Estimated by a model fitted to DFT

Task: estimate the ML-r2SCAN+rVV10 result for cubic RuAl(111) covered by hexagonal Ru(0001).
Answer: work of separation 4.75 J/m²

Q: What does ML-r2SCAN+rVV10 give for Ba(110) on top of HfN(110) (remark: this method has passed no lab check, and failed one on pairs that react)?
A: The work of separation is 2.14 J/m².

Q: What does ML-r2SCAN+rVV10 give for Fm-3m Co2FeAl(100) on P63/mmc V2AlC(0001)?
A: The work of separation is 5.17 J/m².

Q: What does ML-r2SCAN+rVV10 give for tetragonal Sr4P2O(101) covered by rhombohedral Sb2TeSe2(0001)?
A: The work of separation is 0.61 J/m².

Q: What does ML-r2SCAN+rVV10 give for Fe(110) on top of CdF2(111) (remark: this method failed a lab check: a work of adhesion's change between two substrates)?
A: The work of separation is 1.24 J/m².

Q: What does ML-r2SCAN+rVV10 give for Ce(001) on KBr(110) (rock salt structure) (remark: this method failed a lab check: a work of adhesion's change between two substrates)?
A: The work of separation is 0.46 J/m².

Task: estimate the ML-r2SCAN+rVV10 result for hexagonal Hf(0001) covered by hexagonal Zr5Al3C(0001).
Answer: work of separation 3.89 J/m²

Task: estimate the ML-r2SCAN+rVV10 result for hexagonal BN(0001) covered by rhombohedral AgScO2(0001).
Answer: work of separation 0.57 J/m²

Q: What does ML-r2SCAN+rVV10 give for cubic SrS(100) covered by hexagonal PtSn(10-10) (remark: this method failed a lab check: work of separation)?
A: The work of separation is 0.87 J/m².

Q: What does ML-r2SCAN+rVV10 give for cubic C(110) covered by δ-Ni2Si(001) (remark: this method failed a lab check: work of separation)?
A: The work of separation is 4.31 J/m².

Q: What does ML-r2SCAN+rVV10 give for Pm-3m Ni3Si(110) on P4/nmm AgLaOS(102) (remark: this method failed a lab check: work of separation)?
A: The work of separation is 2 J/m².

Task: estimate the ML-r2SCAN+rVV10 result for cubic Ti2C(110) covered by rhombohedral Ni3Se2(10-11).
Answer: work of separation 3.71 J/m²

Task: estimate the ML-r2SCAN+rVV10 result for Mg(0001) on ScPO4(100) (zircon structure) (remark: this method failed a lab check: a work of adhesion's change between two substrates).
Answer: work of separation 0.63 J/m²

Task: estimate the ML-r2SCAN+rVV10 result for TiO2(110) [P42/mnm] covered by cubic AlSb(110).
Answer: work of separation 0.57 J/m²

Q: What does ML-r2SCAN+rVV10 give for hexagonal ScB2(10-11) covered by rhombohedral Ni3C(01-12)?
A: The work of separation is 4.06 J/m².

Task: estimate the ML-r2SCAN+rVV10 result for trigonal CaO2H2(0001) covered by α-Ta(110) (remark: this method failed a lab check: work of separation).
Answer: work of separation 0.37 J/m²